Properties predicted by machine learning for known or invented materials (not calculations):

Calculations on Ge48Zn6As (#25) with ML-r2SCAN yield a ΔH_f of 0.0 eV per atom.
With ML-r2SCAN, we obtain for barium gold germanide (BaAu2Ge2) (#225) a plasma energy ħω_p of 5.4 eV.
Calculations on barium manganese ruthenium oxide (Ba2MnRuO6) (#139) with ML-r2SCAN+U yield an estimated E_gap of 0.1 eV.
Calculations on P6/mmm ZrB2(10-11) on P-3m1 BaMg2As2(0001) with ML-r2SCAN+rVV10 with HSE06 band edges (remark: this method failed a lab check) yield an electron injection barrier of 0.4 eV.
Calculations on the Be–P antisite pair in calcium beryllium phosphide (Ca2BeP2) (#36) (charge: 0) with ML-r2SCAN yield a formation energy of a close antisite pair of 3.0 eV.
With ML-r2SCAN, we obtain for Li4O(O2) (#70) a shear modulus of 45 GPa.
With an ML model of a dielectric-dependent hybrid + spin-orbit coupling, we obtain for the interface of YScO3 with SrSnO3, coherently strained to (001)-oriented LaScO3 (remark: this method failed a lab check) a conduction-band offset (SrSnO3 minus YScO3) of -2.9 eV.
With ML-r2SCAN, we obtain for VTeO4 (#14) a bulk modulus of 43 GPa.
With an ML model of a dielectric-dependent hybrid + spin-orbit coupling, we obtain for the interface of PbSn0.75Zr0.25O3 with LaIn0.25Sc0.75O3, coherently strained to (001)-oriented SrTiO3 (remark: this method failed a lab check) a valence-band offset (PbZr0.25Sn0.75O3 minus LaSc0.75In0.25O3) of 0.6 eV.
With ML-HSE06 + spin-orbit coupling, we obtain for the interface of GaSb0.5As0.5 with In0.9375Al0.0625As0.1875P0.8125, coherently strained to (001)-oriented InP (remark: this method failed a lab check) a conduction-band offset (In0.9375Al0.0625As0.1875P0.8125 minus GaAs0.5Sb0.5) of -0.2 eV.
Calculations on the Ti3Fe/SiO2 interface with ML-r2SCAN (remark: a learned potential made the glass) yield an unrelaxed W_sep of 3.0 J/m^2.
With ML-r2SCAN+rVV10, we obtain for sodium manganese selenide (Na2Mn2Se3) (#12) a ΔH_f of -1.1 eV per atom.